Surrogate-model predictions

estimated HSE06 predicts that a rhenium-on-carbon substitution next to a beryllium-on-silicon substitution in 4H-carborundum [P6_3mc] has a pair binding energy (positive = bound) for Fermi energy at the conduction band edge of 1.79 eV.

ML-HSE06 gives a nitrogen interstitial next to a copper interstitial in monoclinic hafnium dioxide [P2_1/c] a pair binding energy (positive = bound) for Cu_i⁺¹ + N_i⁻³ → (Cu_i–N_i)⁻² of 1.44 eV.